Estimates, from a fitted model

Columns: ML-estimated formation enthalpy [eV/atom]; ML-estimated elastic modulus [GPa]
Ag₃PSe₃ (#161), -0.15 20.6
Ge₄In₁₁, -0.03 30.8
GePd6, -0.27 134
Li3AgC (P21), -0.02 82
Y₃MnBr₁₁ (yttrium manganese bromide), -1.94 22.2
intermetallic SrFe₂, 0.17 66
intermetallic Co₂EuAl, -0.28 112
intermetallic EuRu₂, -0.13 109